Estimated by a model fitted to DFT

Crystal & Space group & System & Method & Remark & Transition level below conduction band (+5/+3) [eV] \\
\hline
rutile SnO2 & P42/mnm & C on O's site next to Sc on Sn's site & estimated HSE06 & shallow levels aren't counted & 1.02 \\